Niobium dissolved at low concentration in molybdenum was studied in ML-DFT-r2SCAN, where its solution energy referenced to the solute's elemental chemical potential equals -0.48 eV.